{"compound": "Mg2SiSe3", "space_group": "Cmc21", "method": "ML-HSE06 hybrid DFT", "RI": 2.32}
{"compound": "YMgGaSe4", "space_group": "R-3m", "method": "ML-HSE06 hybrid DFT", "RI": 2.48}
{"compound": "triclinic Ag₃Cd₃P₂S₈", "space_group": "P1", "method": "ML-r2SCAN meta-GGA", "RI": 2.51}
{"compound": "orthorhombic Ba₂SiGa₂Te₇", "space_group": "Cmc2₁", "method": "ML-r2SCAN meta-GGA", "RI": 2.87}
{"compound": "Mg2Ti3O8", "space_group": "C2/m", "method": "ML-r²SCANh, of the electrons alone, at long wavelengths", "RI": 2.07}
{"compound": "trigonal Sr₂HgF₆", "space_group": "P3̄m1", "method": "ML-r²SCAN0, of the electrons alone, at long wavelengths", "RI": 1.557}
{"compound": "kosnarite (potassium zirconium phosphate)", "method": "ML-r2SCAN meta-GGA", "RI": 1.68}
{"compound": "tetragonal CsCa₂Nb₃O₁₀", "space_group": "P4/mmm", "method": "ML-HSE06 hybrid DFT", "RI": 1.98}
{"compound": "triclinic scandium oxyfluoride (ScOF)", "space_group": "P1", "method": "ML-HSE06 hybrid DFT", "RI": 1.79}
{"compound": "Sr6ScAl3Bi2O15", "space_group": "I-4m2", "method": "ML-r²SCANh, of the electrons alone, at long wavelengths", "RI": 1.97}
{"compound": "rhombohedral CaB₄O₈", "space_group": "R3̄m", "method": "ML-r²SCAN+U and HSE06", "RI": 1.72}
{"compound": "Rh2WO6", "space_group": "P-31m", "method": "ML-HSE06 hybrid DFT", "RI": 2.95}
{"compound": "Mg2HgZnO4", "space_group": "I-42m", "method": "ML-r²SCAN and r²SCAN+rVV10", "RI": 2.08}
{"compound": "orthorhombic BiO(PO₄)", "space_group": "Pna2₁", "method": "ML-r²SCAN+U and HSE06", "RI": 1.86}
{"compound": "monoclinic NaYSiS₄", "space_group": "P2₁", "method": "ML-r2SCAN meta-GGA", "RI": 2.13}
{"compound": "tetragonal RbCa₂PtO₄F", "space_group": "I4/mcm", "method": "ML-r²SCAN, of the electrons alone, at long wavelengths", "RI": 1.99}
{"compound": "cubic mercuric chloride (HgCl₂)", "space_group": "Fd3̄m", "method": "ML-PBE0, of the electrons alone, at long wavelengths", "RI": 1.87}
{"compound": "Ba3Sr3Cu4Cl4O8", "space_group": "P-1", "method": "ML-HSE06 hybrid DFT", "RI": 1.98}
{"compound": "Ba2CaS3", "space_group": "P-3m1", "method": "ML-HSE06 hybrid DFT", "RI": 2.10}
{"compound": "monoclinic RbGaS₂", "space_group": "C2/c", "method": "ML-HSE06 hybrid DFT", "RI": 1.94}
{"compound": "Ga(BF4)2", "space_group": "C2/c", "method": "ML-r²SCAN+U and HSE06", "RI": 1.370}
{"compound": "tetragonal Ra₃Sc₂O₅F₂", "space_group": "I4/mmm", "method": "ML-HSE06 hybrid DFT", "RI": 1.87}
{"compound": "tetragonal yttrium oxytelluride (Y₂O₂Te)", "space_group": "I4/mmm", "method": "ML-HSE06 hybrid DFT", "RI": 2.48}
{"compound": "tetragonal titanium tetrafluoride (TiF₄)", "space_group": "P4₂/mnm", "method": "ML-r²SCAN+U+rVV10 and HSE06", "RI": 1.573}